Rough figures, taken from calculations and perturbed at random

formula; symmetry; system; method; remark; binding energy (isolated defects minus complex) for Sn_In⁺ + V_Ga³⁻ → (Sn_In-V_Ga)²⁻ [eV]
InGaZnO4; P2/m; V_Ga–Sn_In, ordered arrangement of the alloy atoms; approximate hybrid DFT (HSE06); v_Ga can rearrange into a lower defect; 0.96